Estimates from a network trained on simulations for real and hypothetical materials (not first-principles results)

* ScAlO3 (No. 14), Al_i, in the growth that favours it most: ML-r²SCAN with HSE06 band edges (remark: further charges may be stable) defect formation enthalpy with the Fermi energy at midgap -0.15 eV
* germanium/indium phosphide interface, (110) orientation, at the in-plane lattice constant of In0.25Ga0.75As: ML-HSE06 + spin-orbit coupling (remark: this method failed a lab check) band offset CBM(InP) − CBM(Ge) 0.21 eV
* CuZr2S4 (No. 227): ML-HSE06 estimated bandgap 0.00 eV
* glassy In2O3-ZnO-SnO2-Ga2O3 (molar ratio 37.6:29.8:28.4:4.3): ML-r2SCAN (remark: a learned potential made the glass) static relative permittivity 15.3
* MgMn8V3W4O24 (No. 146): ML-HSE06 estimated bandgap 1.74 eV
* amorphous Si83Ta17 oxide: an ML model of a learned potential mass per unit volume 3.02 g cm⁻³
* FePt12Al3 (P4/mmm): ML-r2SCAN plasma frequency ωp 3.81 eV
* amorphous Ge53Ti38Bi9 oxide: ML-r²SCAN+rVV10 (remark: a learned potential made the glass) formation energy E_f -2.28 eV/atom
* Ca2PbTe3 (No. 129): ML-r²SCAN+rVV10 estimated bandgap 1.37 eV
* glassy Ta2O5-Nb2O5-HfO2 (molar ratio 51.3:25.7:23): ML-r²SCAN+rVV10 (remark: a learned potential made the glass) density (d) 6.65 g cm⁻³
* KCd4Sb3 (No. 194): ML-r2SCAN plasma frequency ωp 0.45 eV
* scandium trialuminide (111) on a Sr-terminated SrVO3 (001) substrate: ML-r²SCAN+rVV10 (remark: this method failed a lab check) interfacial work of separation 1.09 J/m2
* Th2Hf2NbN7 (P-421m), (100) surface: ML-r2SCAN ionisation energy 4.22 eV
* IrMoO5 (No. 2): ML-r²SCAN+rVV10 bulk modulus B0 109 GPa
* lead (111) on a lanthanum oxychloride (001) substrate: ML-r²SCAN+rVV10 (remark: this method failed a lab check) interfacial work of separation 0.26 J/m2
* Y3Ir2Ge2 (No. 71), Y_i diffusion, path: the easiest: ML-r²SCAN on a learned potential's paths migration barrier 0.72 eV